Estimates for ideal, clean interfaces

| crystal | theory | remark | work of separation [J/m²] |
|---|---|---|---|
| orthorhombic Pt₂Ge₃(201)/cubic ZrC(100) interface | ML-estimated r2SCAN+rVV10 | - | 2.22 |
| trigonal MgAl₂C₂(0001)/orthorhombic CsS(010) interface | ML-estimated r2SCAN+rVV10 | - | 0.49 |
| tetragonal W₂B(101)/cubic Cu(111) interface | ML-estimated r2SCAN+rVV10 | - | 3.77 |
| rock salt-type NaCl(001) covered by Ca(111) | ML-estimated r2SCAN+rVV10 | this method failed a lab check: a work of adhesion's change between two substrates | 0.23 |
| hexagonal Hf₂S(0001)/cubic Cu₂O(110) interface | ML-estimated r2SCAN+rVV10 | this method failed a lab check: work of separation | 3.93 |
| Pnma NiGe(001) on P6/mmm YSi2(10-11) | ML-estimated r2SCAN+rVV10 | - | 2.05 |
| rhombohedral Ti₈C₅(011̄2)/cubic LuPd(100) interface | ML-estimated r2SCAN+rVV10 | - | 2.59 |
| hexagonal Cr₂AlC(101̄0)/hexagonal PtSn(101̄1) interface | ML-estimated r2SCAN+rVV10 | - | 2.16 |